Estimates from a network trained on simulations for possibly hypothetical materials (not simulated directly).

According to ML-r2SCAN+rVV10 with HSE06 band edges, I-42m NiSi3P4(102) on I4mm BaSrTi2O6(110) [perovskite (100)] has a valence band offset ΔE_v (positive if lower in BaSrTi2O6) of 2.77 eV.
According to ML-r2SCAN+rVV10 with HSE06 band edges, a Pnma calcium stannate (010)/R-3 magnesium titanate (0001) heterostructure has a valence band offset ΔE_v (positive if lower in MgTiO3) of 0.86 eV.
According to ML-r2SCAN+rVV10 with HSE06 band edges, a R-3c Ba3W2O9(11-20)/Pn-3m SiC2N4(100) heterostructure, fit 2 has a valence band offset ΔE_v (positive if lower in SiC2N4) of 0.04 eV.
At the ML-r2SCAN+rVV10 with HSE06 band edges level, a F-43m zinc selenide (110)/P63mc beryllium oxide (10-10) heterostructure shows a valence band offset ΔE_v (positive if lower in BeO) of 2.80 eV.
At the ML-r2SCAN+rVV10 with HSE06 band edges level, Fm-3m NaBr(100) on Fm-3m CaO(100) shows a valence band offset ΔE_v (positive if lower in CaO) of -1.20 eV.
At the ML-r2SCAN+rVV10 with HSE06 band edges level, a P-4m2 InGaSb2(100) [zincblende (110)]/I-42d copper gallium sulfide (101) heterostructure shows a valence band offset ΔE_v (positive if lower in CuGaS2) of 0.93 eV.
At the ML-r2SCAN+rVV10 with HSE06 band edges level, a Pm-3m strontium zirconate (100)/F-43m aluminum phosphide (100) heterostructure shows a valence band offset ΔE_v (positive if lower in AlP) of -1.96 eV.
At the ML-r2SCAN+rVV10 with HSE06 band edges level, a P63/mmc tungsten disulfide (0001)/F-43m boron arsenide (111)A heterostructure, fit 3 shows a valence band offset ΔE_v (positive if lower in BAs) of -0.45 eV.